{"compound": "BaPtF6", "space_group": "R-3m", "method": "ML-r²SCAN", "electron mass (along c) [m_e]": 2.70}
{"compound": "Dy2Ge3Mo3As", "space_group": "#82", "method": "ML-r²SCAN", "sunlight absorbed by an opaque piece [%]": 49.3}
{"compound": "AuMn2WO6", "space_group": "P1", "method": "ML-r²SCAN", "magnetisation [T]": 0.002}
{"compound": "Hg2UO4", "space_group": "#139", "method": "ML-r2SCAN shifted to the HSE06 gap", "Abbe number": 12.2}
{"compound": "Ba7Li2TiTe3PtS6", "space_group": "#1", "method": "ML-r2SCAN+rVV10 and r2SCAN", "largest shear d [pC/N]": 10.1}
{"compound": "La9Dy2Fe12Bi3As7", "space_group": "#174", "method": "ML-r²SCAN", "interband ε2 (0.75 eV)": 20.8}
{"compound": "ScRuFeGa", "space_group": "#47", "method": "ML-r²SCAN", "elastic constant (C11) [GPa]": 206}
{"compound": "Sr9MnCu6Ni3", "space_group": "#44", "method": "ML-r²SCAN", "Poisson ratio": 0.275}
{"compound": "CsCoAl", "space_group": "#12", "method": "ML-r²SCAN", "interband ε2 (1.5 eV)": 11.1}
{"compound": "Co2Ni7", "space_group": "#162", "method": "ML-r²SCAN", "interband ε2 (1 eV)": 34.9}
{"compound": "CuBi2", "space_group": "#139", "method": "ML-r2SCAN+rVV10", "colour CIELAB (L*)": 87.6}
{"compound": "MnGa2ZrO6", "space_group": "C2/c", "method": "ML-r2SCAN+U shifted to the HSE06 gap", "predicted onset above band gap [eV]": 0.753}
{"compound": "Sc2CeRu2", "space_group": "Cmmm", "method": "ML-r²SCAN", "reflectance (633 nm) [%]": 55.1}
{"compound": "Zr3RhO", "space_group": "#63", "method": "ML-r²SCAN", "states at Fermi level [per eV per atom]": 0.486}
{"compound": "CdxMg1−xS (x = 0.0625)–ZnSe heterointerface, (001) orientation, at the in-plane lattice constant of ZnSe", "method": "ML-HSE06 with spin–orbit coupling", "predicted first layer's gap [eV]": 4.34}
{"compound": "TiMnPtAl", "space_group": "#216", "method": "ML-r²SCAN", "refractive index": 5.26}